1. I4/mcm Mo2B(101) deposited on Pnma ScAlO3(001): ML-r2SCAN+rVV10 with HSE06 band edges (remark: this method failed a lab check) n-SBH 2.6 eV
2. L21 Co2TaAl, neutral Al vacancy (VAl), Al-rich chemical potentials: ML-DFT-r2SCAN ΔEf 4.3 eV
3. a-B29Se66Zr5: ML-DFT-r2SCAN (remark: a learned potential made the glass; the modulus is about 15% above a fully relaxed glass's) elastic modulus (E) 22 GPa
4. FrGdHgSe3(112) surface in Cmcm, orthorhombic: an ML model of the study of adsorption in HSE06 (starting from r2SCAN's structures) DFT-HSE06 adsorption energy of atomic oxygen 1.6 eV
5. LaYAlGe6(130) surface in Ibam, orthorhombic: ML-DFT-r2SCAN electron work function 4.0 eV
6. In0.5Ga0.5Sb/In0.375Al0.625As0.625Sb0.375 heterostructure on GaSb(110): ML-HSE06 + SOC (remark: this method failed a lab check) VBO (In0.5Ga0.5Sb − In0.375Al0.625As0.625Sb0.375) 0.7 eV
7. AgTa(AsO4)2 in P-3m1: ML-r2SCAN+U predicted bandgap energy 3.1 eV
8. Pt3Sn(111) coating on baddeleyite-structured HfO2(−111): ML-r2SCAN+rVV10 with HSE06 band edges n-SBH 2.5 eV
9. C10H18N2O8Zn in P21, monoclinic: ML-r2SCAN+rVV10 hole effective mass mp* 7 m₀
10. bilayer Zr3Se2: ML-r2SCAN+rVV10 (remark: this method failed a lab check) work of separation W_sep 0.45 J m⁻²
11. Ca2Zr2Cu5Si2Ge2 in P3m1, trigonal: ML-DFT-r2SCAN plasma frequency ωp 2.7 eV
12. α-In2Se3 monolayer (octahedral In down) in contact with TiN(100): ML-r2SCAN+rVV10 with HSE06 band edges (remark: this method failed a lab check) n-SBH -0.6 eV